Output of a DFT surrogate for possibly hypothetical materials (not first-principles results)

Q: What does ML-r2SCAN give for La2Zn4Mo3Pt3Rh22 (P-6m2)?
A: The estimated band gap is 0.00 eV.

Task: estimate the ML-r2SCAN on a learned potential's paths result for La vacancy hopping in Al5 Cu1 Fe1 La1 (Imm2) (path: the easiest).
Answer: migration barrier 2.63 eV

Task: estimate the ML-r2SCAN+rVV10 result for ZrS(001) grown on Ir3Si4(100) (remark: this method failed a lab check).
Answer: work of separation 1.46 J/m²

Q: What does ML-r2SCAN with HSE06 band edges give for a Ge-on-Rh antisite defect in Ge2 O8 Rh2 Sr1 (P21/c) (under the most favorable growth conditions for the defect) (remark: further charges may be stable)?
A: The formation energy with Fermi level in mid gap is 0.99 eV.

Task: estimate the ML-r2SCAN result for an AuRh/a-HfO2 stack (remark: a learned potential made the glass; this method failed a lab check).
Answer: effective work function 4.90 eV

Task: estimate the ML-HSE06 result for KAgReF6 (P-31c).
Answer: estimated band gap 3.99 eV

Task: estimate the ML-r2SCAN result for Pb in the Rh matrix (T = 400 K).
Answer: free energy of segregation to grain boundaries -0.91 eV

Q: What does ML-r2SCAN+rVV10 give for a (310)-oriented O4 Sn1 Zn2 surface (Cmc21)?
A: The surface energy is 1.46 J/m².

Task: estimate the ML-r2SCAN result for a (101)-oriented Au1 Pd4 Rh3 surface (I4/mmm).
Answer: surface energy 1.81 J/m²

Q: What does ML-r2SCAN+rVV10 with HSE06 band edges give for Fm-3m KBr(100) on R-3 SbI3(01-12)?
A: The valence offset (film less substrate) is -0.72 eV.

Q: What does ML-HSE06 give for a vacancy on the Ag sublattice in Ag1 B1 Se2 (I-42d) (remark: further charges may be stable)?
A: The transition level above valence band (0/-1) is 0.07 eV.

Q: What does ML-r2SCAN give for C1 Mo2 Os7 (P-6m2)?
A: The estimated band gap is 0.00 eV.